Calculated results with some random noise added

α-quartz SiO2 [P3221], B on Si's site next to N on O's site by approximate HSE06 (remark: B_Si–N_O(+3) may not be converged; B_Si–N_O(+2) has rearranged away from the named sites; the host may rearrange around B_Si–N_O(+2); the host may rearrange around B_Si–N_O(+3)) => location of ε(+3/+2) above the valence band edge 0.34 eV
monoclinic HfO2, vacant Hf site as a nearest neighbour of one W atom in place of a host Hf atom by approximate HSE06 (remark: W_Hf–v_Hf(-4) may not be converged; W_Hf–v_Hf can rearrange into a lower defect) => -3/-4 thermodynamic level (from VBM) 4.64 eV
α-Al2O3, first-neighbour pair formed by a single La atom replacing Al and one O atom in an interstitial position by approximate HSE06 => +1/0 ionization level above the VBM 1.31 eV
monoclinic ZrO2 [P21/c], complex of a N_O substitution and Sr in place of one Zr atom by approximate HSE06 => -1/-3 ionization level above the VBM 2.33 eV
4H-SiC, nearest-neighbor pair of substitutional oxygen on the carbon sublattice and gallium at a silicon site by approximate HSE06 => transition level above valence band (0/-1) 3.32 eV